Estimates for ideal, clean interfaces

formula & functional & remark & work of separation [J/m²] \\
\hline
I-42d AgAlTe2(110) on Fm-3m PbSe(110) & surrogate r2SCAN+rVV10 & - & 0.77 \\
TaP(101) on Na(110) & surrogate r2SCAN+rVV10 & - & 1.77 \\
Pt₃Ge(101) on HfB₂(0001) & surrogate r2SCAN+rVV10 & - & 5.71 \\
cubic GeTe(111) on Ag₃PS₄(010) & surrogate r2SCAN+rVV10 & - & 0.4 \\
TiC(100) on Rh(110) & surrogate r2SCAN+rVV10 & - & 3.41 \\
CuS(0001) on Zr₂InN(101̄0) & surrogate r2SCAN+rVV10 & - & 2.11 \\
Pm-3m SmRh(110) on Pnma Bi2S3(100) & surrogate r2SCAN+rVV10 & this method failed a lab check: work of separation & 1.85 \\
W(110)/Ca-terminated CaSnO₃(010) & surrogate r2SCAN+rVV10 & this method failed a lab check: a work of adhesion's change between two substrates & 1.61 \\
Im-3m W(100) on C2/m Ni3Sn4(001) & surrogate r2SCAN+rVV10 & - & 3.53 \\
Cu₃Sn(100) on V(100) & surrogate r2SCAN+rVV10 & - & 3.2 \\
Nb₃Au(110) on Th(111) & surrogate r2SCAN+rVV10 & - & 3.3 \\
HoMg(100) on Sr₃Ti₂O₇(001) & surrogate r2SCAN+rVV10 & this method failed a lab check: work of separation & 2.39 \\
Nb(100) on Co₂FeSi(111) & surrogate r2SCAN+rVV10 & - & 4.98 \\
Ca(110) on MgO₂H₂(0001) & surrogate r2SCAN+rVV10 & this method failed a lab check: work of separation & 0.7 \\
Imma BaAg2(112) on P4/mmm MnIr(112) & surrogate r2SCAN+rVV10 & - & 2.35 \\
VIr₃(110) on Zr₂Se(100) & surrogate r2SCAN+rVV10 & - & 3.79 \\